compound & symmetry & functional & remark & result \\
\hline
TcIr3 & P63/mmc, no. 194 & ML-r2SCAN & - & modulus of rigidity (G) 187 GPa \\
GaAs0.375Sb0.625/Al0.625Ga0.375Sb heterojunction, coherently strained to (001)-oriented AlP & - & ML-HSE06 + spin-orbit coupling & this method failed a lab check & valence band offset (first layer relative to the second layer) -0.02 eV \\
amorphous Si63Mo25K12 oxide & - & ML-r2SCAN & a learned potential made the glass & static dielectric constant ε0 5.95 \\
Fe0.45Co0.38Zr0.17 glass & - & ML-r2SCAN & a learned potential made the glass & formation energy per atom 0.00 eV atom⁻¹ \\
VB(111) contact to Ba4As2O(001) & - & ML-r2SCAN+rVV10 with HSE06 band edges & this method failed a lab check & n-SBH 0.03 eV \\
Cu2SrF8 & P-1 & ML-r2SCAN+U+rVV10 & - & conduction-band effective mass 4.9 m0 \\
CaAgGa & Pnma, no. 62 & ML-r2SCAN & - & unscreened plasma frequency 3.86 eV \\
amorphous Hf80Ta17Zr3 oxide & - & ML-r2SCAN with HSE06's shift & a learned potential made the glass; this method failed a lab check & estimated optical gap E_opt from Tauc extrapolation 5.02 eV \\
TiAl(101) on GeO2(101) (rutile structure) & - & ML-r2SCAN+rVV10 with HSE06 band edges & - & n-SBH 0.31 eV \\
Ti2N deposited on ZnO(10-10) & - & ML-r2SCAN with HSE06 band edges & this method failed a lab check & n-SBH -0.11 eV \\
Pt3Os on HfO2 & - & ML-r2SCAN & a learned potential made the glass & work per unit area to separate the interface without relaxation 1.60 J/m2 \\
TaNi2(001)/MoC(11-20) junction & - & ML-r2SCAN+rVV10 & this method failed a lab check & work of interfacial separation 5.02 J/m2 \\